# Properties predicted by machine learning for materials that may not exist

We ran ML-r2SCAN+rVV10 on HgSrS (P3m1, #156) and found that its electron effective mass is 0.40 m_0.
We ran ML-DFT (r2SCAN) on Rb<sub>2</sub>Zn<sub>5</sub>As<sub>4</sub> (Cmcm, #63) and found that its shear modulus of elasticity is 31.3 GPa.
We ran ML-r2SCAN+rVV10 on antiperovskite Y<sub>3</sub>InC and found that its K<sub>0</sub> is 84 GPa.
When C<sub>20</sub>H<sub>18</sub>N<sub>4</sub> (P-1, #2) is calculated with ML-DFT (r2SCAN), the isotope-pure κ<sub>ph</sub> at T = 300 K, averaged over directions (BTE, r2SCAN) is 1.91 W/(m·K).
When Be<sub>2</sub>GaPN<sub>4</sub> (Imma, #74) is calculated with ML-DFT (r2SCAN), the optical permittivity ε<sub>opt</sub> is 5.00.
We ran ML-r2SCAN+rVV10 on a-Hf<sub>19.7</sub>Sn<sub>9.2</sub>In<sub>3.7</sub>Ge<sub>1.4</sub>O<sub>66</sub> (remark: a learned potential made the glass) and found that its density (d) is 8.19 g cm⁻³.
When BaV<sub>3</sub>O(PO<sub>4</sub>)<sub>3</sub> (P2<sub>1</sub>, #4) is calculated with ML-r2SCAN+U, the estimated energy gap is 1.06 eV.
We ran ML-BEEF-vdW, on RPBE's structures on a (210) slab of BaLi<sub>2</sub>Te<sub>2</sub> (Pnma, #62) and found that its E<sub>ads</sub>(O) from BEEF-vdW is 0.74 eV.